Within ML-r2SCAN, quasi-harmonic to first order, HfTiP2 (space group P-6m2) is found to have a r2SCAN-calculated average linear thermal expansivity at T = 300 K of 7.8 ppm/°C.
Within ML-r2SCAN, quasi-harmonic to first order, Rb2LiCrF6 (space group Fm-3m) is found to have a r2SCAN-calculated average linear thermal expansivity at T = 300 K of 30.9 ppm/°C.